In place of calculations or measurements, all entries below give a machine-learned model's estimate of what the named method would yield. Some random noise has been added.

The segregation energy per dopant atom for the F_i defect at the interface of YIn on germanium(110) (remark: an idealized interface), according to ML-estimated r2SCAN, is -2.69 eV.
System: interstitial C sitting between the trimolybdenum silicide (A15) film and the germanium(001) surface (remark: an idealized interface); functional: ML-estimated r2SCAN; segregation energy (dopant energy at the best interface site minus that inside the semiconductor): -2.57 eV.
The value we adopt for the ML-estimated r2SCAN segregation energy per dopant atom of interstitial Sc in the interfacial region of Zr$_2$Ag/silicon(001) (remark: an idealized interface) is -2.30 eV.
Using ML-estimated r2SCAN, we find that the segregation energy (best interface site versus semiconductor bulk, negative values favour pile-up) for an interstitial Hf atom at the buried interface of niobium digermanide-covered silicon(001) (remark: an idealized interface) is -3.49 eV.
The ML-estimated r2SCAN data give the solute segregation energy (energy with the dopant at its preferred interface site less that with it in the semiconductor) for an interstitial Ru atom where Mo$_3$Ge (A15) meets germanium(110) (remark: an idealized interface) as -2.43 eV.
The ML-estimated r2SCAN number for the segregation energy (final minus initial energy as the dopant leaves the semiconductor interior for the best interface site) of As on the Si sublattice in the interfacial region of dinickel silicide (Co2Si type)/SiGe(001) (remark: an idealized interface) is -0.7 eV.
The segregation energy (energy change on moving the dopant from inside the semiconductor to its most stable interface site) obtained with ML-estimated r2SCAN for a substitutional Sb atom at the junction of lanthanum monogermanide and silicon(110) (remark: an idealized interface) is -1.29 eV.
At the ML-estimated r2SCAN level, the best-site segregation energy for the europium disilicide/silicon(110) interface with the W_i defect (remark: an idealized interface) is -2.7 eV.
For a substitutional Al atom located at the SiGe(001)/a-ScTaO$_4$ boundary (remark: an idealized interface; a learned potential made the glass), ML-estimated r2SCAN gives the bulk-to-interface segregation energy as about -0.5 eV.
The table lists the ML-estimated r2SCAN segregation energy (best interface site versus semiconductor bulk, negative values favour pile-up) for the tungsten digermanide/silicon(111) interface with interstitial Li (remark: an idealized interface) as -0.2 eV.
